Surrogate-model predictions for known or invented materials (not simulated directly)

ML-r²SCAN+rVV10 run on Sn₂In₂Au₃CuTe₈ in P-4, temperature: 300 finished: mean lattice thermal conductivity with one isotope of each element at 300 K by the Boltzmann equation in r2SCAN = 0.36 W/(m K)
ML-r2SCAN run on Mn₂Ti₂C₃ in C2/m, (010) surface finished: surface energy = 1.95 J/m²
ML-r²SCAN with HSE06 band edges run on TiAgPS₅ in P-1, native Ti interstitial (Tiᵢ) (remark: further charges may be stable) finished: transition level above valence band (+1/0) = 1.57 eV
ML-r²SCAN+D3 run on glassy Si₁₇B₂₁Te₈S₅₄ (at.%) (remark: a learned potential made the glass) finished: estimated gap without tail states = 2.36 eV
ML-r²SCAN+rVV10 run on ordered Mg₀.₅Zn₀.₅Sb₂ in P4₁, temperature: 300 finished: mean lattice thermal conductivity with one isotope of each element at 300 K by the Boltzmann equation in r2SCAN = 4.5 W/(m K)
ML-r²SCAN+rVV10 with HSE06 band edges run on Pb(111) on YOF(0001) (rhombohedral oxyfluoride structure) finished: electron barrier = 2.81 eV
ML-r²SCAN+rVV10 run on Ca2Cr2Bi in P4/mbm finished: plasma frequency = 2.37 eV
ML-r2SCAN run on BaCaMo2S8 in I-4m2 finished: hole mass = 1.61 m_e
ML-r2SCAN run on Zn₅Ni₂Ti₄ in Cm finished: formation energy = -0.26 eV per atom
ML-HSE06 run on TaTiO₄ in I4₁md finished: electronic permittivity = 4.97
ML-r2SCAN run on Ba4Ce4O11(O2) in Pm, O and Ce on each other's sites, charge: 0 finished: energy to exchange two nearby atoms = 7.01 eV
ML-r²SCAN+rVV10 run on AgLa₃GeSe₇ in P6₃ finished: electron effective mass = 0.84 electron masses
ML-HSE06 run on amorphous As23Ge21Te25Se31 (remark: a learned potential made the glass) finished: estimated gap without tail states = 1.68 eV
ML-HSE06 + spin-orbit coupling run on InP/Hg₀.₂₅Cd₀.₇₅Se, coherently strained to (001)-oriented GaAs (remark: this method failed a lab check) finished: hole barrier from the first layer into the second = 0.04 eV
ML-r²SCAN with HSE06's shift run on glassy TeO₂-GeO₂ (molar ratio 63:37) (remark: a learned potential made the glass; this method failed a lab check) finished: estimated Tauc gap = 3.81 eV
ML-r2SCAN run on amorphous Si91Sr9 oxynitride with 36% N (remark: a learned potential made the glass) finished: formation energy = -2.19 eV/atom